The numbers that follow are not calculations or measurements: all are machine-learned estimates of what the specified method would give. Some random noise has been added.

In estimated HSE06, the defect-pair binding energy associated with Bi on a host lattice site with Cr at a site normally held by Ge as its nearest neighbour in Ge (Fd-3m) (remark: all defects neutral) is 1.2 eV.
Entry for interstitial Na placed at the V3Ge-on-Ge(110) interface (remark: an idealized interface): estimated r2SCAN bulk-to-interface segregation energy = -1.9 eV.
The estimated r2SCAN+rVV10 number for the interfacial work of separation (both surfaces relaxed, impurity retained by the one that binds it more strongly) of the V(110)/LaAlO3(11-20) (rhombohedral perovskite structure) junction incorporating 8.7e14 atoms/cm² of Ti (remark: this method failed a lab check: a work of adhesion's change between two substrates) is about 2.38 J/m2.
At the estimated r2SCAN+rVV10 level, the work of adhesion (energy per area to part the interface into relaxed surfaces, leaving the impurity where the energy is lower) for In(101) deposited over an amount of C equivalent to 1.11 ML on Si2N2O(010) (sinoite structure) (remark: this method failed its lab check) is 1.32 J/m².
The estimated r2SCAN energy of segregation (dopant at the optimal interface site minus dopant in the semiconductor) for a single F interstitial at an interface site in the V3Ge/Ge(110) stack (remark: an idealized interface) is about -1.78 eV.
The estimated r2SCAN result for the relaxed interfacial work of separation of the Nb(110)/MgTiO3(10-14) (ilmenite structure) interface with H at 0.67 monolayer coverage (remark: not checked against measurements) is about 1.4 J/m2.
Note that the estimated r2SCAN interfacial segregation energy for Pt at an interstitial site located at the Si(110)/In boundary (remark: an idealized interface) is about -2.4 eV.
According to estimated HSE06, the pair binding strength (energy by which the neutral pair lies below its separate neutral constituents) for the F_i defect paired with the Al_Ge substitutional defect at nearest-neighbour distance in Ge equals 1.2 eV.
Method: estimated HSE06; property: defect binding energy (pair and separate parts all uncharged, positive means bound); structure: tetragonal SrTiO3 containing substitutional Mg on the Sr site and the O interstitial as nearest neighbours; value: about 1.0 eV.
We consider one Nb atom in an interstitial position in the first coordination shell of interstitial W in litharge-type SnO, for which the estimated HSE06 neutral complex binding energy is 0.0 eV.
When TiSi-ended Mn5Si3-type Ti5Si3(10-11) coated with AgMg(110), with 9.0e14 N atoms per square centimetre at the boundary (remark: this method has passed no lab check, and failed one on pairs that react) is treated with estimated r2SCAN+rVV10, the interfacial work of separation (both surfaces relaxed, impurity retained by the one that binds it more strongly) is 1.5 J/m².
With exchange and correlation described by estimated r2SCAN, the interfacial segregation energy for substitutional Si on the Ge site at the plane of contact between LaSi2 and Ge(001) (remark: an idealized interface) is about 0.1 eV.
According to estimated HSE06, the neutral binding energy (referenced to the two isolated neutral defects, positive if pairing is favoured) for Ni occupying one Zr site directly beside Te occupying one O site in ZrSiO4 equals 4.3 eV.
[estimated r2SCAN] The work of separation (relaxed, with the impurity staying on whichever surface gives the lower energy) for Rh(001) on Sc2O3(110) (bixbyite structure) with F at 0.11 monolayer coverage where the two meet (remark: not checked against measurements) is 1.18 J/m2.
With exchange and correlation described by estimated r2SCAN, the bulk-to-interface transfer energy (dopant energy at the best interface site minus that in the semiconductor) for Ti on SiGe(110) with a single Sb atom replacing Si at the interface (remark: an idealized interface) is about -1.5 eV.
Within estimated r2SCAN, the relaxed work of adhesion for a layer of Au(111) on a substrate of rock salt-type NbN(001) with B at 12.2 atoms per nm² sandwiched between them (remark: not checked against measurements) comes to 1.51 J/m2.
As for Zn substituting for Si at the plane of contact between Mo3Ge and Si(001) (remark: an idealized interface), the bulk-to-interface transfer energy (dopant energy at the best interface site minus that in the semiconductor) with estimated r2SCAN comes out at about -1.8 eV.
For the nearest-neighbour configuration of the Cu_i defect and interstitial Ni in rhombohedral LaAlO3, estimated HSE06 gives the association energy (energy released on pairing, with all species neutral) as 0.6 eV.
